Approximate values from a learned model for possibly hypothetical materials

When a (31-1)-oriented La2Y2F surface [No. 12] is calculated with ML-DFT-r2SCAN, the surface energy γ is 0.78 J/m².